* Y$_{2}$SnSe$_{4}$ (Fd$\bar{3}$m), temp. 300 K: ML-r²SCAN+rVV10 100 × τ$_{4ph}$⁻¹/τ$_{total}$⁻¹ for heat-carrying modes 10
* CsZnF$_{3}$ (Pnma), temp. 300 K: ML-DFT (r2SCAN) 100 × τ$_{4ph}$⁻¹/τ$_{total}$⁻¹ for heat-carrying modes 12
* FeOBr (Pmmn), temp. 300 K: ML-r²SCAN+rVV10 100 × τ$_{4ph}$⁻¹/τ$_{total}$⁻¹ for heat-carrying modes 13
* La$_{3}$FeO$_{6}$ (Cmc2$_{1}$), temp. 300 K: ML-DFT (r2SCAN) 100 × τ$_{4ph}$⁻¹/τ$_{total}$⁻¹ for heat-carrying modes 5.4
* Ba$_{2}$TaIO$_{6}$ (Fm$\bar{3}$m), temp. 300 K: ML-r²SCAN+U 100 × τ$_{4ph}$⁻¹/τ$_{total}$⁻¹ for heat-carrying modes 15
* Y$_{2}$GeO$_{5}$ (Pnma), temp. 300 K: ML-DFT (r2SCAN) 100 × τ$_{4ph}$⁻¹/τ$_{total}$⁻¹ for heat-carrying modes 2.8
* BaZn$_{2}$SnSeS$_{3}$ (P1), temp. 300 K: ML-r²SCAN+rVV10 100 × τ$_{4ph}$⁻¹/τ$_{total}$⁻¹ for heat-carrying modes 14
* Ca$_{2}$CuAlSe$_{5}$ (Ima2), temp. 300 K: ML-DFT (r2SCAN) 100 × τ$_{4ph}$⁻¹/τ$_{total}$⁻¹ for heat-carrying modes 13
* NaAgSb$_{2}$PdO$_{7}$ (P2$_{1}$/m), temp. 300 K: ML-DFT (r2SCAN) 100 × τ$_{4ph}$⁻¹/τ$_{total}$⁻¹ for heat-carrying modes 15
* MgCrTiO$_{6}$ (P4$_{2}$nm), temp. 300 K: ML-r²SCAN+U 100 × τ$_{4ph}$⁻¹/τ$_{total}$⁻¹ for heat-carrying modes 14
* Mg3MnO6 (P-4), at 300 K: ML-DFT (r2SCAN) 100 × τ$_{4ph}$⁻¹/τ$_{total}$⁻¹ for heat-carrying modes 5.3
* MnSeO$_{3}$ (P2$_{1}$/c), temp. 300 K: ML-DFT (r2SCAN) 100 × τ$_{4ph}$⁻¹/τ$_{total}$⁻¹ for heat-carrying modes 25